Surrogate-model predictions

estimated HSE06 gives B on Hf's site next to Mg on Hf's site in monoclinic HfO2 (remark: shallow levels aren't counted) a thermodynamic 0/-1 level above the valence band of 1.11 eV.
ML-HSE06 gives the As_Si-Au_Si pair in 3C-SiC a binding energy (Fermi level at the conduction band's bottom) of 0.95 eV.